Machine-learning estimates, not calculations

compound, symmetry, system, theory, migration barrier [eV]
Si3N4, P63/m, "Pt migration by the interstitial mechanism, β-phase, charge +1", estimated hybrid DFT (HSE06), 0.53
zinc-blende ZnSe, "F-43m, No. 216", "interstitial iron diffusion, neutral charge state", estimated DFT (r2SCAN), 0.54
wurtzite BeO, "P6_3mc, No. 186", "interstitial indium diffusion, 1+ charge state", estimated DFT (r2SCAN), 1.08
θ-Al2O3, "C2/m, No. 12", "diffusion of the Cd_Al-V_Al complex, 4- charge state", ML-predicted hybrid DFT (HSE06), 2.43
ordered crystalline ZnGaInO4, "P2/m, No. 10", "interstitial argon diffusion, neutral charge state", ML-hybrid DFT (HSE06), 0.97
fluorite-type NiSi2, "Fm-3m, No. 225", diffusion of the Cd_Ni-V_Ni complex, ML-predicted DFT (r2SCAN), 3.45
zinc-blende BAs, "F-43m, No. 216", "interstitial molybdenum diffusion, 2+ charge state", surrogate hybrid DFT (HSE06), 2.46
YF3, Pnma, "Cd migration by the interstitial mechanism, orthorhombic, charge +2", ML-estimated DFT (r2SCAN), 1.49
GaSb, F-43m, "B migration by the interstitial mechanism, zinc-blende, charge -1", estimated DFT (r2SCAN), 0.6
monoclinic HfO2, "P2_1/c, No. 14", "diffusion of the Fe_Hf-V_Hf complex, 4- charge state", estimated DFT (r2SCAN), 2.65
cuprite Cu2O, "Pn-3m, No. 224", "interstitial iron diffusion, 3+ charge state", ML-predicted DFT (r2SCAN), 0.61
rutile TiO2, "P4_2/mnm, No. 136", "diffusion of the Y_Ti-V_Ti complex, 5- charge state", ML-DFT (r2SCAN), 2.04